However they are worded, all statements below give machine-learned estimates of the named method's results, not calculations or measurements. Some random noise has been added.

Q: What is the surrogate HSE06 hybrid DFT pairing energy (positive means attraction) for neutral pair from neutral constituents for a substitutional aluminum impurity adjacent to a substitutional boron impurity in diamond-cubic germanium (Fd3̄m)? A: 0.10 eV.
For a P dopant on an O site complexed with a Pd dopant on a Si site in ZrSiO₄ (I4₁/amd, No. 141), the surrogate HSE06 hybrid DFT binding energy (positive if they attract) (between neutral defects) is 6.2 eV.
The surrogate r2SCAN meta-GGA number for the interfacial work of separation (both surfaces relaxed, impurity retained by the one that binds it more strongly) of a layer of nickel monoaluminide (110) on a substrate of beryllium aluminate (100) with 1.2e15 O atoms per square centimetre sandwiched between them (remark: not checked against measurements) is 1.3 J m-2.
We consider a carbon–bromine defect pair (C_i–Br_Si) in Si-I, for which the surrogate HSE06 hybrid DFT Eb (isolated defects minus complex) for neutral pair from neutral constituents is 1.6 eV.
[surrogate r2SCAN meta-GGA] The interfacial dopant segregation energy for Be substituting for Ge located at the germanium(100)/niobium boundary (remark: an idealized interface) is about -0.6 eV.
As for the H_i defect where tungsten carbide meets silicon(111) (remark: an idealized interface), the bulk-to-interface segregation energy with surrogate r2SCAN meta-GGA comes out at about -1.24 eV.
Surrogate HSE06 hybrid DFT interstitial detachment energy (cost of moving the added interstitial far from the cluster, all species neutral) for the defect in Si-I made by adding the Al_i defect to a vacancy with two As on neighbouring lattice sites: 5.2 eV.
The surrogate r2SCAN meta-GGA result for the relaxed separation work (lower of the values for leaving the impurity on the film or on the substrate) of rhodium(111) on lithium carbonate (001) with F at 9.7 atoms per nm² between them (remark: not checked against measurements) is 0.4 J m-2.
Using surrogate HSE06 hybrid DFT, we find that the binding energy of the complex for neutral defects (positive if bound) for the Ru–F complex (Ru_{i}–F_{O}) in A-La2O3 is 0.3 eV.
As for a cluster of one In and three Ge substituted next to a vacancy in diamond cubic silicon (Fd-3m, #227), the cluster binding energy (isolated neutral vacancy and dopants minus the neutral cluster) with surrogate HSE06 hybrid DFT comes out at about 3.6 eV.
With surrogate HSE06 hybrid DFT, the binding energy (separated minus paired, all defects neutral) for a pair of adjacent defects in single-layer tungsten disulfide comprising one As atom in place of a host W atom and an adsorbed B atom is 3.94 eV.
